Properties predicted by machine learning (not first-principles results):

Calculations on Al$_7$Te$_{10}$ (space group R32, No. 155) with ML-r²SCAN+rVV10 yield a hole eff. mass of 3.9 m_e.
Calculations on Li$_4$SrZnSi$_2$O$_8$ (space group Pbcm, No. 57) with ML-HSE06 yield a predicted energy gap of 6.02 eV.
Calculations on the (Cd_Sn + Sn_Cd) defect complex in YbCdSn (space group P6$_3$mc, No. 186) (charge: 0) with ML-r²SCAN yield an energy required to interchange two atoms on nearby lattice sites of 0.92 eV.
With ML-r²SCAN, we obtain for NaSbF$_6$ (space group R$\bar{3}$, No. 148) an ε$_∞$ of 1.91.
With ML-r²SCAN+rVV10, we obtain for Ta$_2$B(101) with a CuPd(110) overlayer (remark: this method failed a lab check) a work of interfacial separation per unit area of 4.39 J m⁻².
With ML-r²SCAN+rVV10 with HSE06 band edges, we obtain for N at the O position in ScOCl (space group Pmmn, No. 59) (remark: further charges may be stable) a (0/−1) charge transition level above the VBM of 1.85 eV.
With ML-r²SCAN, we obtain for Hf$_3$NbSi$_6$GeRu (space group Amm2, No. 38) a shear modulus G of 103 GPa.
Calculations on Mg$_6$Ga$_{10}$Al (space group P$\bar{3}$1m, No. 162) with ML-r²SCAN yield an ω$_p$ of 6.77 eV.
Calculations on rock-salt NaI(100) on top of orthorhombic SrSi$_6$N$_8$(100) with ML-r²SCAN+rVV10 with HSE06 band edges yield a hole barrier from the film into the substrate of 0.08 eV.
With ML-r²SCAN, we obtain for the (010) surface of Tm2Al3In2 (space group Amm2) a γ$_{surf}$ of 1.12 J m⁻².
With ML-HSE06, we obtain for the (11$\bar{1}$) LaIrO$_3$ surface (space group P2$_1$/m, No. 11) (from the bulk band edges) an ionisation energy of 4.79 eV.
Calculations on Si6B7P7H36 (space group C2) with ML-r²SCAN yield an electron effective mass m* of 2.02 m_e.